| compound | space group | system | theory | remark | result |
|---|---|---|---|---|---|
| NbRbS6 | Cc | (010) facet | ML-r²SCAN+rVV10 | - | surface energy σ 0.23 J/m2 |
| Ca4NSbTe | Cmcm | - | ML-r²SCAN+rVV10 | without LO-TO splitting | top zone-centre optical mode 453 cm^-1 |
| Bi12NaO20 | I23 | - | ML-HSE06 | - | estimated energy gap 0.00 eV |
| ordered Sn0.025Ge0.625Si0.35 | P-4 | - | ML-HSE06 | - | estimated energy gap 0.98 eV |